Approximate values: calculated results with some random noise added.

Property: highest TS energy among impurity hops; system: vacancy-mediated Cl diffusion on the O sublattice in hexagonal La₂O₃ (P3̄m1, q=+1) (remark: If the spin changes on the way, to 2 unpaired electrons, the barrier in r2SCAN could be as low as 2.40 eV; If the spin changes on the way, to 2 unpaired electrons, the barrier in HSE06 could be as low as 2.57 eV); approximate HSE value: about 2.5 eV.
Using approximate r²SCAN, we find that the highest TS energy among impurity hops for vacancy-mediated Sc diffusion on the In sublattice in bixbyite In₂O₃ (Ia3̄, q=-3) is about 2.11 eV.
For vacancy-mediated S diffusion on the N sublattice in WC-type TaN (P6̄m2), the highest TS energy among impurity hops at the approximate r²SCAN level of theory is about 4.49 eV.
With exchange and correlation described by approximate r²SCAN, the highest TS energy among impurity hops for vacancy-mediated In diffusion on the Ta sublattice in bcc Ta (Im3̄m) is 0.53 eV.
Evaluating the highest TS energy among impurity hops for vacancy-mediated N diffusion on the Si sublattice in 4H-SiC (P6₃mc, q=-2, unpaired electrons: 1) with approximate r²SCAN gives 4.31 eV.
The value we adopt for the approximate HSE highest TS energy among impurity hops of vacancy-mediated La diffusion on the Hf sublattice in polar orthorhombic HfO₂ (Pca2₁, q=-5) (remark: The r2SCAN search in 96 sites also met a path whose top is at only about 2.7 eV) is 3.10 eV.
This section concerns vacancy-mediated N diffusion on the O sublattice in zircon-type ZrSiO₄ (I4₁/amd, q=+1) (remark: In r2SCAN a form with the empty site further from the guest, or the host further rearranged, lies up to 0.5 eV below the lowest compact form; The r2SCAN search in 96 sites also met a path whose top is at only about 1.8 eV), whose highest TS energy among impurity hops in approximate r²SCAN is 2.56 eV.
The approximate HSE highest TS energy among impurity hops for vacancy-mediated O diffusion on the Si sublattice in Si (q=0, unpaired electrons: 2) (remark: If the spin changes on the way, to 0 unpaired electrons, the barrier in r2SCAN could be as low as 1.97 eV; If the spin changes on the way, to 0 unpaired electrons, the barrier in HSE06 could be as low as 2.16 eV; In r2SCAN, in the smaller cell, this record's own spin lies at only 1.89 eV at the highest saddle of the path with 0 unpaired electrons) is 2.19 eV.
Approximate HSE highest TS energy among impurity hops for Fe migration by the vacancy mechanism in AlAs (F-43m, zinc-blende, on Al's site, paired with a vacancy of Al, charge -3, unpaired electrons: 5): about 1.27 eV.
Evaluating the highest TS energy among impurity hops for P migration by the vacancy mechanism in NiSi2 (Fm-3m, fluorite-type, on Si's site, paired with a vacancy of Si) with approximate r²SCAN gives about 0.90 eV.
Based on approximate r²SCAN, the highest TS energy among impurity hops for vacancy-mediated N diffusion on the O sublattice in bixbyite Sc₂O₃ (Ia3̄, q=-1) is estimated at 2.55 eV.
Method: approximate HSE; property: highest TS energy among impurity hops; structure: vacancy-mediated Cu diffusion on the Cd sublattice in CdTe (q=-3) (remark: The guest and the vacancy have formal charges of one sign, so they may repel, and be kept together only by the definition); value: 0.6 eV.
The entry for vacancy-mediated S diffusion on the P sublattice in GaP (q=+2) (remark: The guest and the vacancy have formal charges of one sign, so they may repel, and be kept together only by the definition) records the approximate HSE highest TS energy among impurity hops as 2.1 eV.
[approximate r²SCAN] The highest TS energy among impurity hops for vacancy-mediated Cu diffusion on the Zn sublattice in zinc-blende ZnS (F4̄3m, q=-3) (remark: The guest and the vacancy have formal charges of one sign, so they may repel, and be kept together only by the definition) is about 0.66 eV.
In the case of vacancy-mediated Ti diffusion on the Hf sublattice in monoclinic HfO₂ (P2₁/c, q=-4), the highest TS energy among impurity hops from approximate r²SCAN is 2.05 eV.
Turning to B migration by the vacancy mechanism in Y2O3 (Ia-3, bixbyite, on Y's site, paired with a vacancy of Y, charge -3), the approximate r²SCAN highest TS energy among impurity hops amounts to about 2.74 eV.
